Estimates for ideal, clean interfaces

{"compound": "orthorhombic YGe(010)/orthorhombic Zr3AlN(001)", "method": "surrogate r²SCAN+rVV10", "ideal work of separation [J/m^2]": 2.59}
{"compound": "monoclinic HgCdO2(100)/cubic Cs2GeF6(111)", "method": "surrogate r²SCAN+rVV10", "ideal work of separation [J/m^2]": 0.26}